Rb3MnPSO3 in P21 was studied in ML-r²SCAN and r²SCAN+rVV10, where its electronic dielectric constant equals 3.0. Ti3ZnFe4O13 in R3 was studied in ML-HSE06, where its electronic dielectric constant equals 5.6. Within ML-HSE06, PtAl$_{2}$V$_{2}$Te$_{7}$ in P3m1 is found to have an electronic dielectric constant of 12. Within ML-r2SCAN, ZrTaCo2SbTe in P-4m2 is found to have a high-frequency dielectric constant ε$_{∞}$ (r2SCAN) of 18. LaGd$_{2}$CuO$_{6}$ in P2$_{1}$/m was studied in ML-HSE06, where its electronic dielectric constant equals 5.2. Within ML-HSE06, bromine monochloride in Cmcm is found to have an electronic dielectric constant of 4.6. Within ML-r2SCAN, KBa$_{4}$Nb$_{5}$O$_{17}$ in P2$_{1}$/c is found to have an electronic dielectric constant of 4.4. calcium titanate in Cm was studied in ML-r2SCAN, where its high-frequency dielectric constant ε$_{∞}$ (r2SCAN) equals 5.1. Within ML-r2SCAN, BaSrSc$_{4}$O$_{8}$ in Imm2 is found to have an electronic dielectric constant of 4.3. Ba$_{4}$Hf$_{3}$Ti$_{3}$Pb$_{4}$O$_{20}$ in Pc was studied in ML-r2SCAN, where its electronic dielectric constant equals 5.4. NaTlCr$_{4}$In$_{2}$O$_{16}$ in Pmn2$_{1}$ was studied in ML-r²SCAN and HSE06, where its electronic dielectric constant equals 3.5. Ba$_{2}$Ra$_{3}$O$_{5}$ in Fm$\bar{3}$m was studied in ML-r²SCANh, where its electronic dielectric constant equals 3.8. Within ML-HSE06, MgV2O4 in I41/a is found to have an electronic dielectric constant of 4.2. Within ML-HSE06, SrZr2O5 in P21/c is found to have an electronic dielectric constant of 4.0. Within ML-r2SCAN, B$_{3}$AlO$_{6}$ in Ia$\bar{3}$ is found to have a high-frequency dielectric constant ε$_{∞}$ (r2SCAN) of 2.6. Ca2Be2MoO7 in P-421m was studied in ML-r2SCAN, where its electronic dielectric constant equals 3.6. Within ML-HSE06, C$_{10}$H$_{10}$N$_{8}$Ni in P$\bar{1}$ is found to have an electronic dielectric constant of 2.9. Within ML-HSE06, CoPuF$_{6}$ in R$\bar{3}$ is found to have an electronic dielectric constant of 2.5. Within ML-PBE0, La$_{3}$MoO$_{6}$ in Pba2 is found to have an electronic dielectric constant of 4.5. CaBiO(LaO$_{3}$) in P2$_{1}$/c was studied in ML-r2SCAN, where its electronic dielectric constant equals 4.5. Tl$_{2}$Zn$_{3}$Se$_{4}$ in P$\bar{4}$m2 was studied in ML-r2SCAN, where its electronic dielectric constant equals 8. Within ML-r2SCAN, Zn$_{3}$W$_{3}$Se$_{2}$S$_{10}$ in C2/m is found to have a high-frequency dielectric constant ε$_{∞}$ (r2SCAN) of 7.8. Within ML-HSE06, YOS in Cmce is found to have an electronic dielectric constant of 5.2. Na$_{7}$Sr$_{4}$V$_{7}$P$_{14}$S$_{45}$ in P$\bar{1}$ was studied in ML-HSE06, where its electronic dielectric constant equals 4.8.